Surrogate-model predictions

{"formula": "Cu₂SnTe₃(121) (Imm2)/ZnF₂(101) (P4₂/mnm) stack", "xc": "ML-r²SCAN+rVV10", "remark": "this method failed a lab check: work of separation", "work of separation W_sep [J/m²]": 0.6}
{"formula": "I4/mmm Pa(101) on I4/mcm Mo5Si3(100)", "xc": "ML-r²SCAN+rVV10", "work of separation W_sep [J/m²]": 4.2}
{"formula": "Ta₂AlC(0001) (P6₃/mmc)/P(010) (Cmce) stack", "xc": "ML-r²SCAN+rVV10", "remark": "this method failed a lab check: work of separation", "work of separation W_sep [J/m²]": 3.1}
{"formula": "ScGe₂(010) (Cmcm)/RbN₃(001) (I4/mcm) stack", "xc": "ML-r²SCAN+rVV10", "remark": "this method failed a lab check: work of separation", "work of separation W_sep [J/m²]": 0.9}
{"formula": "ZnAl₂S₄(100) (Fd3̄m)/KI(100) (Fm3̄m) stack", "xc": "ML-r²SCAN+rVV10", "work of separation W_sep [J/m²]": 0.3}
{"formula": "La₂BiO₂(103) (I4/mmm)/Ru(101̄0) (P6₃/mmc) stack", "xc": "ML-r²SCAN+rVV10", "work of separation W_sep [J/m²]": 2.2}
{"formula": "AlSb(100) (F4̄3m)/ZnTe(110) (F4̄3m) stack", "xc": "ML-r²SCAN+rVV10", "work of separation W_sep [J/m²]": 0.7}
{"formula": "Pm-3m CsPbF3(100) on Fm-3m Cs2PbCl6(100)", "xc": "ML-r²SCAN+rVV10", "work of separation W_sep [J/m²]": 0.3}
{"formula": "Mo₂C(010) (Pbcn)/MgB₂(101̄0) (P6/mmm) stack", "xc": "ML-r²SCAN+rVV10", "work of separation W_sep [J/m²]": 4.6}
{"formula": "RhSi(111) (P2₁3)/Pd₂Si(0001) (P6̄2m) stack", "xc": "ML-r²SCAN+rVV10", "work of separation W_sep [J/m²]": 3.9}
{"formula": "InTaO₄(010) (P2/c)/LiZnN(110) (F4̄3m) stack", "xc": "ML-r²SCAN+rVV10", "work of separation W_sep [J/m²]": 1.5}
{"formula": "HfIr₃(100) (Pm3̄m)/ZnSiAs₂(100) (I4̄2d) stack", "xc": "ML-r²SCAN+rVV10", "remark": "this method failed a lab check: work of separation", "work of separation W_sep [J/m²]": 3.5}
{"formula": "P4/nmm ZrSiSe(001) on I4/mmm NbGa3(001)", "xc": "ML-r²SCAN+rVV10", "work of separation W_sep [J/m²]": 1.5}
{"formula": "PtCoO₂(011̄2) (R3̄m)/AgAuF₄(101) (I4/mcm) stack", "xc": "ML-r²SCAN+rVV10", "remark": "this method failed a lab check: work of separation", "work of separation W_sep [J/m²]": 1.4}
{"formula": "F-43m ScPtSb(100) on F-43m ZnTe(110)", "xc": "ML-r²SCAN+rVV10", "work of separation W_sep [J/m²]": 0.8}
{"formula": "Fd-3m ZrW2(111) on R-3m Ti5Al2C3(0001)", "xc": "ML-r²SCAN+rVV10", "work of separation W_sep [J/m²]": 5.6}